Estimates, from a fitted model

For each compound: ML-estimated m_e* [free electron masses]; ML-estimated shear modulus [GPa]
Li$_2$HfI$_6$, 1.37 8
Ag6MnTe4, 0.187 14
Al$_2$Cd$_3$Fe$_6$Se$_{12}$S$_3$, 5.7 18
Cd$_{1.305}$Ca$_{0.145}$Fe$_{1.1}$Sn$_{0.45}$O$_4$, 3.33 62
InSiCd$_3$GaO$_8$, 0.283 48
In5KS8, 0.265 20
rhombohedral B$_2$Te$_3$ (R$\bar{3}$m, no. 166), 0.66 14
Cs$_2$MoSe$_3$O, 2.17 6.1
Cd$_{1.45}$In$_{1.1}$Sn$_{0.45}$OSe$_3$, 0.149 16
SrP$_2$Be$_2$, 0.495 55
Pb$_{0.34}$Sn$_{0.66}$Se, 0.074 26
Rb$_3$Pb$_9$Mo$_2$Br$_7$O$_{13}$, 2.09 12
tetragonal MgSnAs$_2$ (I$\bar{4}$2d, no. 122), 0.081 24
InAlMg2O5, 0.357 73
MnPd$_3$S$_4$, 0.91 27
KS2F9, 5.1 4.8
YZnInO4, 0.315 56
AlIn$_3$Te$_2$Au, 0.212 18
Al2Fe2.9Co0.1Si3 (P-1), 2.61 110
AlInCu$_2$PdO$_6$, 3.01 53
K$_{1.68}$Na$_{0.1}$Se, 0.331 9
AlAgCl4, 0.499 5.4
DyGaMn$_2$O$_5$, 0.422 62
CaIn$_2$Se$_4$, 0.239 17